Rough figures, taken from calculations and perturbed at random.

For reference, the approximate dielectric-dependent hybrid + SOC band offset CBM(YScO$_{3}$) − CBM(La$_{0.5}$Y$_{0.5}$Al$_{0.75}$Sc$_{0.25}$O$_{3}$) for the interface of La$_{0.5}$Y$_{0.5}$Al$_{0.75}$Sc$_{0.25}$O$_{3}$ with YScO$_{3}$ (substrate: SrTiO$_{3}$(001)) (remark: this method failed a lab check: barrier for electrons) is about 0.0 eV.
Note that the approximate HSE06 + SOC band offset CBM(In$_{0.875}$Ga$_{0.125}$As) − CBM(InAs$_{0.5}$P$_{0.5}$) for the interface of InAs$_{0.5}$P$_{0.5}$ with In$_{0.875}$Ga$_{0.125}$As (substrate: InP(001)) is about -0.22 eV.
Here the band offset CBM(Al$_{0.8125}$Ga$_{0.1875}$As) − CBM(GaAs) for the interface of GaAs with Al$_{0.8125}$Ga$_{0.1875}$As (substrate: GaAs(001)) is given by approximate HSE06 + SOC as -0.09 eV.
Note that the approximate dielectric-dependent hybrid + SOC band offset CBM(β-Al$_{1.5}$In$_{0.5}$O$_{3}$) − CBM(β-AlIn$_{0.5}$Ga$_{0.5}$O$_{3}$) for the interface of β-AlIn$_{0.5}$Ga$_{0.5}$O$_{3}$ with β-Al$_{1.5}$In$_{0.5}$O$_{3}$ (substrate: β-AlIn$_{0.5}$Ga$_{0.5}$O$_{3}$(010)) is 0.74 eV.
The entry for the interface of Ge with Si$_{0.875}$Sn$_{0.125}$ (substrate: Ge(001)) records the approximate HSE06 + SOC band offset CBM(Si$_{0.875}$Sn$_{0.125}$) − CBM(Ge) as -0.71 eV.
The approximate HSE06 + SOC functional places the band offset CBM(In$_{0.5625}$Al$_{0.4375}$As$_{0.8125}$P$_{0.1875}$) − CBM(InP) for the interface of InP with In$_{0.5625}$Al$_{0.4375}$As$_{0.8125}$P$_{0.1875}$ (substrate: InP(001)) at about -0.01 eV.
The approximate HSE06 + SOC value of the band offset CBM(Cd$_{0.0625}$Mg$_{0.9375}$Te) − CBM(InSb) for InSb/Cd0.0625Mg0.9375Te on InSb(110) (remark: this method failed a lab check: barrier for electrons) is 0.89 eV.
For the interface of In$_{0.5}$Al$_{0.5}$P with In$_{0.125}$Al$_{0.375}$Ga$_{0.5}$As (substrate: GaAs(110)), we find the approximate HSE06 + SOC band offset CBM(In$_{0.125}$Al$_{0.375}$Ga$_{0.5}$As) − CBM(In$_{0.5}$Al$_{0.5}$P) to be about 0.0 eV.
The approximate HSE06 + SOC number for the band offset CBM(In$_{0.25}$Al$_{0.25}$Ga$_{0.5}$Sb) − CBM(InAs) of the interface of InAs with In$_{0.25}$Al$_{0.25}$Ga$_{0.5}$Sb (substrate: Al$_{0.625}$Ga$_{0.375}$Sb(001)) is 1.31 eV.
Question: For the interface of InP$_{0.3125}$Sb$_{0.6875}$ with InSb (substrate: In$_{0.8125}$Ga$_{0.1875}$Sb(001)) (remark: a layer has next to no gap), what is the band offset CBM(InSb) − CBM(InP$_{0.3125}$Sb$_{0.6875}$) in approximate HSE06 + SOC? Answer: about 0.19 eV.
Question: For MgSe/Cd0.625Mg0.375S on InP(001), what is the band offset CBM(Cd$_{0.625}$Mg$_{0.375}$S) − CBM(MgSe) in approximate HSE06 + SOC? Answer: about -1.1 eV.
Density functional theory with approximate HSE06 + SOC puts the band offset CBM(InAs$_{0.75}$Sb$_{0.25}$) − CBM(In$_{0.5625}$Al$_{0.4375}$Sb) for the interface of In$_{0.5625}$Al$_{0.4375}$Sb with InAs$_{0.75}$Sb$_{0.25}$ (substrate: In$_{0.5}$Ga$_{0.5}$Sb(001)) (remark: a layer has next to no gap) at about -1.0 eV.
For the interface of Ba$_{0.5}$Pb$_{0.5}$Hf$_{0.5}$Ge$_{0.5}$O$_{3}$ with SrZrO$_{3}$ (substrate: SrZrO$_{3}$(001)) (remark: this method failed a lab check: barrier for electrons), the band offset CBM(SrZrO$_{3}$) − CBM(Ba$_{0.5}$Pb$_{0.5}$Hf$_{0.5}$Ge$_{0.5}$O$_{3}$) at the approximate dielectric-dependent hybrid + SOC level of theory is about 0.59 eV.
For a system consisting of the interface of InAs with Al$_{0.6875}$Ga$_{0.3125}$Sb (substrate: Al$_{0.375}$Ga$_{0.625}$Sb(001)), the approximate HSE06 + SOC band offset CBM(Al$_{0.6875}$Ga$_{0.3125}$Sb) − CBM(InAs) is about 1.39 eV.
Property: band offset CBM(Ge) − CBM(Si$_{0.28125}$Ge$_{0.71875}$); system: the interface of Si$_{0.28125}$Ge$_{0.71875}$ with Ge (substrate: Ge(110)); approximate HSE06 + SOC value: about 0.0 eV.
